Rough figures, taken from calculations and perturbed at random

Crystal  Space group  Case  Theory  Binding energy (positive if they attract) (Ca_Hf(-2) + Y_Hf(-1) → Ca_Hf–Y_Hf(-3)) [eV]
monoclinic hafnium oxide  P21/c  substitutional Y impurity at the Hf site neighboring a substitutional Ca impurity at the Hf site  approximate HSE06 hybrid DFT  -0.66